amorphous 91.3SiO₂·8.7Sc₂O₃
functional: ML-r2SCAN meta-GGA
remark: a learned potential made the glass
formation energy: -3.01 eV/atom

amorphous Ge19Sb27S54
functional: ML-r2SCAN+D3
remark: a learned potential made the glass
formation energy: -0.19 eV/atom

a-Ga₉Si₂₉Se₄₄S₁₈
functional: ML-r2SCAN+D3
remark: a learned potential made the glass
formation energy: -0.45 eV/atom

amorphous Si12Se88
functional: ML-r2SCAN+D3
remark: a learned potential made the glass
formation energy: -0.08 eV/atom

a-Sb₃₉Se₆₁
functional: ML-r2SCAN+D3
remark: a learned potential made the glass
formation energy: -0.18 eV/atom

a-Ga₈Ge₁₆Te₇₆
functional: ML-r2SCAN+D3
remark: a learned potential made the glass
formation energy: 0.00 eV/atom

a-Ge₅₀Sb₂₈Se₂₂
functional: ML-r2SCAN+D3
remark: a learned potential made the glass
formation energy: -0.02 eV/atom

a-Al₀.₄₂Si₀.₂₉Y₀.₂₉O₀.₈₉₂N₀.₅₀₂
functional: ML-r2SCAN meta-GGA
remark: a learned potential made the glass
formation energy: -2.55 eV/atom

amorphous 45.8La₂O₃·41.1Al₂O₃·13.1SiO₂
functional: ML-r2SCAN meta-GGA
remark: a learned potential made the glass
formation energy: -3.41 eV/atom

amorphous Be58Te42 oxide
functional: ML-r2SCAN meta-GGA
remark: a learned potential made the glass
formation energy: -2.12 eV/atom

amorphous Si56Al44 oxide
functional: ML-r2SCAN meta-GGA
remark: a learned potential made the glass
formation energy: -2.98 eV/atom

a-Si₈S₉₂
functional: ML-r2SCAN+D3
remark: a learned potential made the glass
formation energy: -0.13 eV/atom

a-Ga₉Ge₁₄Se₁₃S₆₄
functional: ML-r2SCAN+D3
remark: a learned potential made the glass
formation energy: -0.19 eV/atom

a-Ge₂₅Si₁₇Se₅₈
functional: ML-r2SCAN+D3
remark: a learned potential made the glass
formation energy: -0.25 eV/atom

a-Ge₂₀Si₅Te₇₅
functional: ML-r2SCAN+D3
remark: a learned potential made the glass
formation energy: 0.07 eV/atom

a-Si₀.₃₇Sc₀.₃₂Y₀.₃₁O₁.₂₀₅N₀.₃₂
functional: ML-r2SCAN meta-GGA
remark: a learned potential made the glass
formation energy: -3.01 eV/atom

amorphous 62.7SiO₂·10.7La₂O₃·18.9MgO·7.7Al₂O₃
functional: ML-r2SCAN meta-GGA
remark: a learned potential made the glass
formation energy: -3.12 eV/atom

amorphous 39.4La₂O₃·42.5SiO₂·18.1Al₂O₃
functional: ML-r2SCAN meta-GGA
remark: a learned potential made the glass
formation energy: -3.42 eV/atom

amorphous Ge17Sb7Se76
functional: ML-r2SCAN+D3
remark: a learned potential made the glass
formation energy: -0.10 eV/atom

a-Ga₂₂Ge₂₈Se₅₀
functional: ML-r2SCAN+D3
remark: a learned potential made the glass
formation energy: -0.31 eV/atom

amorphous 64.5SiO₂·31.6La₂O₃·3.9TiO₂
functional: ML-r2SCAN meta-GGA
remark: a learned potential made the glass
formation energy: -3.37 eV/atom

a-Ga₁₆As₄₆Te₁₂Se₂₆
functional: ML-r2SCAN+D3
remark: a learned potential made the glass
formation energy: -0.12 eV/atom

amorphous Sb52Al48 oxynitride with 28% N
functional: ML-r2SCAN meta-GGA
remark: a learned potential made the glass
formation energy: -1.83 eV/atom

amorphous 77.3SiO₂·22.7La₂O₃
functional: ML-r2SCAN meta-GGA
remark: a learned potential made the glass
formation energy: -3.24 eV/atom